Surrogate-model predictions

Pm-3m VRh3(111) on Fm-3m Mg2Ge(111) was studied in estimated r²SCAN+rVV10 (remark: this method failed a lab check: work of separation), where its work of separation equals 2.2 J/m2.

orthorhombic Sr3GeO(010)/monoclinic LuNbO4(010) was studied in estimated r²SCAN+rVV10, where its work of separation equals 1.2 J/m2.

Within estimated r²SCAN+rVV10, R-3m YOF(0001) on P-3m1 BaMg2Bi2(0001) is found to have a work of separation of 0.4 J/m2.

Fm-3m TbTe(100) on P4/nmm PaAs2(001) was studied in estimated r²SCAN+rVV10, where its work of separation equals 0.9 J/m2.